According to ML-r²SCAN, CoY2Si2 [C2/m] has a highest phonon frequency of 364 cm-1.
At the ML-r2SCAN+rVV10 level, GaAuTe2 [Ibam] shows a highest phonon frequency of 235 cm-1.
At the ML-r2SCAN+rVV10 level, BiZnCa2As [P21/m] shows a highest phonon frequency of 285 cm-1.
According to ML-r²SCAN, Ti5As4 [I4/m] has a highest phonon frequency of 322 cm-1.